Calculated results with some random noise added

{"compound": "HfO2", "space_group": "Pca21", "system": "La on Hf's site next to Ta on Hf's site", "method": "approximate HSE06", "pair binding energy at total charge +1 [eV]": 0.35}